Surrogate-model predictions

ML-estimated r2SCAN+rVV10 gives hexagonal WB2(10-12) deposited on orthorhombic ScAlN2(100) [wurtzite (11-20)] (remark: this method failed a lab check: work of separation) an ideal work of separation (W_sep) of 2.2 J/m2.
ML-estimated r2SCAN+rVV10 gives hexagonal Ta2GaC(0001) deposited on ReO3-type ScF3(110) (remark: this method failed a lab check: work of separation) an ideal work of separation (W_sep) of 1 J/m2.